Surrogate-model predictions

SrMg2Sb2(0001) on a BaZrO3(110) substrate / surrogate r²SCAN+rVV10 / work of separation: 0.99 J/m²
Pm-3m TbMg(100) on Pnma Sr2Ge(100) / surrogate r²SCAN+rVV10 (remark: this method failed a lab check: work of separation) / work of separation: 1.19 J/m²
C2/m NbSb2(20-1) on P63/mmc C(0001) / surrogate r²SCAN+rVV10 / work of separation: 0.35 J/m²
YMg(100) on a CaSe(100) substrate / surrogate r²SCAN+rVV10 (remark: this method failed a lab check: work of separation) / work of separation: 0.82 J/m²
ThRh3(100) on an In4Se3(010) substrate / surrogate r²SCAN+rVV10 (remark: this method failed a lab check: work of separation) / work of separation: 2.37 J/m²
P-62m TaN(11-20) on R-3m RbErS2(10-14) / surrogate r²SCAN+rVV10 (remark: this method failed a lab check: work of separation) / work of separation: 0.66 J/m²
Mo(110) on Y-terminated YB2(0001) (aluminium diboride structure) / surrogate r²SCAN+rVV10 (remark: this method has passed no lab check, and failed one on pairs that react) / work of separation: 3.19 J/m²
CuPd(110) on Cu2O(111) (cuprite structure) / surrogate r²SCAN+rVV10 (remark: this method failed a lab check: a work of adhesion's change between two substrates) / work of separation: 2.17 J/m²
Co2Si(001) on a TeO2(101) substrate / surrogate r²SCAN+rVV10 (remark: this method failed a lab check: work of separation) / work of separation: 1.48 J/m²
AgGaSe2(101) on a BaBiO3(10-1) substrate / surrogate r²SCAN+rVV10 / work of separation: 1.03 J/m²
HfB2(11-20) on a TaNi3(010) substrate / surrogate r²SCAN+rVV10 / work of separation: 5.17 J/m²
P63/mmc Re(0001) on P3121 GeO2(10-10) / surrogate r²SCAN+rVV10 (remark: this method failed a lab check: work of separation) / work of separation: 3.23 J/m²
AlGaAs2(001) [zincblende (100)] on a SrHfO3(101) substrate / surrogate r²SCAN+rVV10 / work of separation: 1.2 J/m²
Fm-3m CsH(100) on I41/a BaMoO4(001) / surrogate r²SCAN+rVV10 / work of separation: 0.34 J/m²
LaPd3(110) on a Mg(10-11) substrate / surrogate r²SCAN+rVV10 / work of separation: 2.95 J/m²
Pd4S(100) on a MgPd(110) substrate / surrogate r²SCAN+rVV10 / work of separation: 3.19 J/m²